Estimated by a model fitted to DFT

Crystal & Space group & System & Functional & Remark & Result \\
\hline
c-In2O3 & - & Mo_In-Cl_i complex & ML-estimated HSE06 & - & binding energy (attraction positive) for Mo_In(+2) + Cl_i(+1) → Mo_In–Cl_i(+3) -0.54 eV \\
wurtzite BeO & - & -1 state of Be-site Fe with an adjacent Be vacancy & ML-predicted r2SCAN & - & diffusion barrier 2.15 eV \\
h-BN & P63/mmc & Ge atom occupying a B site next to a Sn atom occupying a B site & ML-HSE06 & - & binding energy when E_F lies at mid-gap 0.08 eV \\
monoclinic HfO2 & P21/c & 1NN complex of the Fe_Hf substitutional defect with the N-on-O substitution & surrogate HSE06 & shallow levels aren't counted & -1/-2 thermodynamic level (from VBM) 2.31 eV \\
wurtzite GaN & - & single Be interstitial in the first coordination shell of one Ta atom in place of a host Ga atom & ML-predicted HSE06 & shallow levels aren't counted & transition level above valence band (+1/0) 3.19 eV \\
monoclinic ZrO2 & - & Se occupying one O site with the F_i defect as its nearest neighbour & ML-predicted HSE06 & shallow levels aren't counted & transition level above valence band (+1/-1) 2.3 eV \\
crystalline InGaZnO4, with Ga and Zn ordered in rows & - & Re_Ga substitutional defect directly beside a vacancy left by a missing Zn atom & ML-estimated HSE06 & shallow levels aren't counted & 0/-1 level, VBM-referenced 2.97 eV \\
zinc-blende GaAs & F-43m & substitutional Al on the Ga site in the first coordination shell of a single C atom replacing As & ML-estimated HSE06 & - & pair binding energy for a Fermi level at the valence band's top 0.07 eV \\
HfZrO4 & Pc & aluminum substituting for zirconium paired with a V_O vacancy, an ordered alloy & surrogate HSE06 & shallow levels aren't counted & ε(-1/-3) referenced to the valence band edge 5.4 eV \\
hafnon, HfSiO4 & - & O-site P with an adjacent O vacancy with charge +3 & ML-r2SCAN & - & hopping barrier for long-range diffusion 2.55 eV \\
silicon & - & Fe at an interstitial site immediately neighbouring a single As atom replacing Si & ML-estimated HSE06 & - & binding energy (attraction positive) for As_Si(+1) + Fe_i(0) + e⁻ → As_Si–Fe_i(0) 0.09 eV \\
θ-Al2O3 & - & P on Al's site next to interstitial F & ML-predicted HSE06 & shallow levels aren't counted & +1/-1 thermodynamic level (from VBM) 4.77 eV \\
ZnO & P63mc & titanium migration by the interstitial mechanism, wurtzite, charge 0 & ML-HSE06 & - & long-range migration barrier 1.11 eV \\
GeO2 & - & interstitial P, q = -1, rutile & ML-estimated r2SCAN & - & long-range migration barrier 1.51 eV \\
fluorite CeO2 & - & extra Cr atom between lattice sites directly beside Li on the Ce sublattice & ML-estimated HSE06 & - & neutral binding energy 6.53 eV \\
4H-SiC & P63mc & nearest-neighbour configuration of the P_Si substitutional defect and a single Cl interstitial & ML-HSE06 & - & fixed-charge binding energy (q = 0) 0.67 eV \\
In0.5Ga0.5As, with In and Ga in alternate (001) planes (the real alloy is mostly random) & - & Si_Ga-Cu_i pair & surrogate HSE06 & - & binding energy at E_F = mid-gap -0.29 eV \\
germanium & - & nearest-neighbor pair of interstitial Mn and interstitial Li & surrogate HSE06 & shallow levels aren't counted & +2/+1 ionization level above the VBM 0.37 eV \\
zinc-blende SiGe & - & Al_Si-Cr_i complex, an ordered alloy & estimated HSE06 & - & binding energy when E_F lies at mid-gap 0.52 eV \\
zinc-blende GaSb & - & diffusing Ca interstitials with charge +2 & ML-estimated r2SCAN & - & diffusion barrier 1.27 eV \\
beta-Si3N4 & P63/m & Y on Si's site next to interstitial Li & surrogate HSE06 & - & binding energy (positive if they attract) (Y_Si(-1) + Li_i(-1) → Y_Si–Li_i(-2)) 0.13 eV \\
rutile TiO2 & P42/mnm & first-neighbour pair formed by a single Mg atom replacing Ti and substitutional Nb on the Ti site & surrogate HSE06 & - & energy gain upon Mg_Ti(-2) + Nb_Ti(0) → Mg_Ti–Nb_Ti(-2) 0.05 eV \\
sinoite (Si2N2O) & - & nearest-neighbor pair of a S_N substitution and F substituting for N & surrogate HSE06 & - & binding energy when E_F lies at the conduction band's bottom -0.17 eV \\
hexagonal La2O3 & - & As on the O sublattice with interstitial Cr as its nearest neighbour & ML-estimated HSE06 & shallow levels aren't counted & -1/-2 thermodynamic level (from VBM) 4.99 eV \\